- ScSiSe in P4/nmm: ML-DFT-r2SCAN bulk modulus K 89 GPa
- Sr4YSc3O10 in Pnma, interstitial Sr: ML-DFT-HSE06 (remark: further charges may be stable) charge-state transition level (0/+) referenced to the VBM 4.7 eV
- interface between ScAg₄ and ZnO(0001): ML-DFT-r2SCAN specific interfacial energy -1.7 J m-2
- interface between LaGa₂ and ZnSe(001): ML-DFT-r2SCAN specific interfacial energy -0.8 J m-2
- stack of two Al₂Se₅ monolayers: ML-r2SCAN+rVV10 (remark: this method failed a lab check) ideal work of separation 0.27 J m-2
- SrCa in Cmcm: ML-DFT-r2SCAN ρ(300 K) 18 μΩ-cm
- Hf₄PN₂ in Cmcm: ML-DFT-r2SCAN bulk modulus K 212 GPa
- Ca₂MgF₆ in P4₂/mnm: ML-r2SCAN+U (remark: without LO-TO splitting) highest Γ-point phonon frequency 526 cm^-1
- cubic CdS(110) with an AlP(110) overlayer: ML-r2SCAN+rVV10 with HSE06 band edges valence band discontinuity ΔE_v (positive if higher in the film) 0.6 eV
- P-doped Cu at 650 K: ML-DFT-r2SCAN intergranular segregation free energy -0.9 eV
- film of Au(001) on Li₂SiO₃(100) (lithium metasilicate type): ML-r2SCAN+rVV10 with HSE06 band edges electron barrier height 4.3 eV
- Li₂BaGeTe₄ in I-42m: ML-r2SCAN+rVV10 m_h* 0.6 m_0